Surrogate-model predictions for possibly hypothetical materials

Formula & Symmetry & Functional & Threshold energy for direct absorption of 10 per micrometer [eV] \\
\hline
LiTaN2 & R-3m & ML-r²SCAN shifted to the HSE06 gap & 2.98 \\
K$_3$Np$_2$PaAs$_6$O$_{24}$ & P$\bar{3}$m1, #164 & ML-r²SCAN shifted to the HSE06 gap & 5.18 \\